{"compound": "U(Te2S6)2", "space_group": "I41/a", "system": "(100) surface, from the bulk band edges", "method": "ML-r2SCAN+rVV10", "ionization energy [eV]": 5.60}
{"compound": "Na3VSe4", "space_group": "P-43m", "system": "(110) surface, from the bulk band edges", "method": "ML-r2SCAN+rVV10", "ionization energy [eV]": 4.86}
{"compound": "boron arsenate(1 1 0) slab", "space_group": "C2/c", "system": "from the bulk band edges", "method": "ML-r2SCAN", "ionization energy [eV]": 9.77}
{"compound": "YInSe₃ (yttrium indium selenide)", "space_group": "R3m", "system": "(101̄4) facet, from the bulk band edges", "method": "ML-HSE06", "ionization energy [eV]": 5.97}
{"compound": "MgGeF4", "space_group": "P-1", "system": "(111) surface, from the bulk band edges", "method": "ML-HSE06", "ionization energy [eV]": 7.38}
{"compound": "Ba₃Si₂O₇(0 0 1) slab", "space_group": "P2₁/c", "system": "from the bulk band edges", "method": "ML-r2SCAN", "ionization energy [eV]": 4.87}
{"compound": "Tl₅PS₄Cl₂(0 1 1) slab", "space_group": "Amm2", "system": "from the bulk band edges", "method": "ML-HSE06", "ionization energy [eV]": 5.48}
{"compound": "trivanadium heptaoxide(0 0 1) slab", "space_group": "C2/c", "system": "from the bulk band edges", "method": "ML-HSE06", "ionization energy [eV]": 7.53}
{"compound": "SrZn3ScGaO7", "space_group": "P63mc", "system": "(10-10) surface, from the bulk band edges", "method": "ML-r2SCAN", "ionization energy [eV]": 5.79}
{"compound": "C₆H₄BrClO(1 0 1) slab", "space_group": "P2₁/c", "system": "from the bulk band edges", "method": "ML-HSE06", "ionization energy [eV]": 6.43}
{"compound": "ordered Cs₀.₅Li₀.₅I(1 3 0) slab", "space_group": "Cmcm", "system": "from the bulk band edges", "method": "ML-r2SCAN+rVV10", "ionization energy [eV]": 5.76}
{"compound": "LiTlUS₃ (lithium thallium uranium sulfide)", "space_group": "Cmcm", "system": "(0 1 0) facet, from the bulk band edges", "method": "ML-HSE06", "ionization energy [eV]": 4.90}
{"compound": "ZrTiBi₂WO₉(1 0 1) slab", "space_group": "Pnma", "system": "from the bulk band edges", "method": "ML-HSE06", "ionization energy [eV]": 4.31}
{"compound": "Sr2As2S5", "space_group": "P42/ncm", "system": "(100) surface, from the bulk band edges", "method": "ML-HSE06", "ionization energy [eV]": 5.58}
{"compound": "Pr₃MgSi₃O₉F₅(0 0 1) slab", "space_group": "C2", "system": "from the bulk band edges", "method": "ML-HSE06", "remark": "4f levels left out", "ionization energy [eV]": 8.18}
{"compound": "ordered BaZrAl₁.₂Ga₀.₈O₆(1 1 1) slab", "space_group": "P1̄", "system": "from the bulk band edges", "method": "ML-r2SCAN", "ionization energy [eV]": 5.93}
{"compound": "Ba₅In₆O₁₄ (barium indium oxide)", "space_group": "Cmc2₁", "system": "(0 1 0) facet, from the bulk band edges", "method": "ML-HSE06", "ionization energy [eV]": 5.92}
{"compound": "potassium hexahydroxostannate(IV)", "space_group": "P2₁/c", "system": "(0 0 1) facet, from the bulk band edges", "method": "ML-r2SCAN", "ionization energy [eV]": 5.98}
{"compound": "Y4Pb3S12", "space_group": "C2/m", "system": "(001) surface, from the bulk band edges", "method": "ML-HSE06", "ionization energy [eV]": 6.19}
{"compound": "KCrP₂O₇(1 1 1̄) slab", "space_group": "P2₁/c", "system": "from the bulk band edges", "method": "ML-HSE06", "ionization energy [eV]": 7.74}
{"compound": "Fe(AlF₄)F(1 0 0) slab", "space_group": "C2/c", "system": "from the bulk band edges", "method": "ML-r2SCAN+U", "ionization energy [eV]": 6.42}
{"compound": "Ba₂Sr₂BeO₅ (barium strontium beryllium oxide)", "space_group": "P1̄", "system": "(1 0 3) facet, from the bulk band edges", "method": "ML-HSE06", "ionization energy [eV]": 3.88}
{"compound": "yttrium(III) oxide(0001) slab", "space_group": "P3̄m1", "system": "from the bulk band edges", "method": "ML-HSE06", "ionization energy [eV]": 7.15}
{"compound": "TbSnO₃ (terbium tin oxide)", "space_group": "Pnma", "system": "(0 0 1) facet, from the bulk band edges", "method": "ML-HSE06", "remark": "4f levels left out", "ionization energy [eV]": 4.94}